ML-r2SCAN with spin–orbit coupling predicts that Ga4MgAs4Se in R3m, No. 160 has a spin-splitting energy ΔE (VB) of 0.05 meV. ML-r2SCAN with spin–orbit coupling predicts that AlAg2AsSe4 in P1, No. 1 has a spin-splitting energy ΔE (VB) of 41.73 meV. ML-r2SCAN with spin–orbit coupling gives LuCsTe2 in P63/mmc, No. 194 a spin-splitting energy ΔE (VB) of 0.00 meV. ML-r2SCAN with spin–orbit coupling predicts that Se2IBr in C2/c has a spin-splitting energy ΔE (VB) of 0.00 meV. ML-r2SCAN with spin–orbit coupling predicts that C6H8NO3P in P21, No. 4 has a spin-splitting energy ΔE (VB) of 0.00 meV. ML-r2SCAN with spin–orbit coupling predicts that C11H17NO9Zn in P1 has a spin-splitting energy ΔE (VB) of 0.01 meV. ML-r2SCAN with spin–orbit coupling gives C20H18Cr in P21/c, No. 14 a spin-splitting energy ΔE (VB) of 0.00 meV. ML-r2SCAN with spin–orbit coupling predicts that SrK2Cl4 in Cmcm, No. 63 has a spin-splitting energy ΔE (VB) of 0.00 meV. ML-r2SCAN with spin–orbit coupling gives RbSO2Br in Pmmn a spin-splitting energy ΔE (VB) of 0.00 meV. ML-r2SCAN with spin–orbit coupling predicts that LaAcH4Br2 in P21/m, No. 11 has a spin-splitting energy ΔE (VB) of 0.00 meV. ML-r2SCAN with spin–orbit coupling predicts that Hg6Ca4Ba5Sb10 in P1, No. 1 has a spin-splitting energy ΔE (VB) of 26.81 meV. ML-r2SCAN with spin–orbit coupling predicts that PaCuRbSe3 in Cmcm, No. 63 has a spin-splitting energy ΔE (VB) of 0.00 meV. ML-r2SCAN with spin–orbit coupling predicts that AlInF4 in C2/c has a spin-splitting energy ΔE (VB) of 0.00 meV. ML-r2SCAN with spin–orbit coupling gives ZrF4 in P-1 a spin-splitting energy ΔE (VB) of 0.00 meV. ML-r2SCAN with spin–orbit coupling gives C17H14Cl2O3 in P-1 a spin-splitting energy ΔE (VB) of 0.00 meV. ML-r2SCAN with spin–orbit coupling gives RbB3O5 in C2/c a spin-splitting energy ΔE (VB) of 0.00 meV.